Neural-network predictions for materials that may not exist (not simulated directly).

With ML-DFT-r2SCAN, we obtain for RhTaO4 (I4_1md) a bulk elastic modulus of 250 GPa.
Calculations on the 3C-SiC(100)/NiSb2 interface with ML-r2SCAN with HSE06 band edges (remark: this method failed a lab check) yield an n-SBH of 0.63 eV.
With ML-DFT-r2SCAN, we obtain for a Ru3Ti electrode on a-HfO2 (remark: a learned potential made the glass; this method failed a lab check) a metal gate effective work function of 4.16 eV.
With ML-r2SCAN+rVV10 with HSE06 band edges, we obtain for a Cu(111) contact to La2Hf2O7(110) (remark: this method failed a lab check) an n-SBH of 2.48 eV.